Within ML-r²SCAN+D3, amorphous As22S78 (remark: a learned potential made the glass) is found to have an estimated gap without tail states of 2.21 eV.

Within ML-DD-RSH-CAM, a selenium atom occupying a nitrogen lattice site in Ti3O3N2 (space group Cmcm, no. 63) (remark: further charges may be stable) is found to have a transition level above valence band (+1/0) of 3.10 eV.

Within ML-r²SCAN+rVV10, hexagonal tungsten diselenide (0001) grown on palmierite-type Ba3P2O8(0001), coincidence cell 2 (remark: this method failed a lab check) is found to have a work of separation of 0.29 J/m².

amorphous Ge32As8Sb14Se38Te8 was studied in ML-r²SCAN+D3 (remark: a learned potential made the glass), where its formation energy equals -0.06 eV/atom.

Within ML-r²SCAN+rVV10, BaTh2Se5 (space group P21/c) is found to have an estimated band gap of 1.65 eV.

Within ML-r²SCAN with HSE06 band edges, Y on Ca's site in CaY2O4 (space group Cmcm) (in the growth that favours it most) (remark: further charges may be stable) is found to have a formation energy with Fermi level in mid gap of -1.89 eV.

Within ML-r²SCAN, GaBa2SbO6 (space group R-3, no. 148) (temperature: 300) is found to have a mean lattice thermal conductivity with one isotope of each element at 300 K by the Boltzmann equation in r2SCAN of 4.3 W/(m K).

Within ML-r²SCAN+rVV10, OLa3Sb4 (space group Cmmm, no. 65) is found to have an estimated band gap of 0.00 eV.

Within ML-r²SCAN, Fe7Nb4Ge (space group P-3m1, no. 164) is found to have a formation energy of -0.12 eV per atom.

Within ML-r²SCAN+rVV10, amorphous Ge22S48Sb23Zn7 (remark: a learned potential made the glass) is found to have a formation energy of -0.21 eV/atom.

A lithium atom occupying an aluminum lattice site in AlSr2CaO4F (space group I4/mcm, no. 140) was studied in ML-r²SCAN with HSE06 band edges (remark: further charges may be stable), where its transition level above valence band (0/-1) equals 1.43 eV.

amorphous Ta0.65Si0.35O2.325 was studied in ML-r²SCAN+rVV10 (remark: a learned potential made the glass), where its formation energy equals -3.00 eV/atom.

Ru2Pd12CuNbTi4 (space group P4/mmm, no. 123) was studied in ML-r²SCAN, where its formation energy equals -0.50 eV per atom.

Within ML-r²SCAN+rVV10, orthorhombic copper zinc silicon sulfide (010) grown on face-centered cubic gold(111) (remark: this method failed a lab check) is found to have a work of separation of 0.90 J/m².

the CdMgGe (111) surface (space group F-43m, no. 216) was studied in ML-r²SCAN, where its adsorption energy of S by r2SCAN equals -1.09 eV.

Within ML-r²SCAN+rVV10, a stack of two SrCl2O4 monolayers (remark: this method failed a lab check) is found to have a work of separation of 0.317 J/m².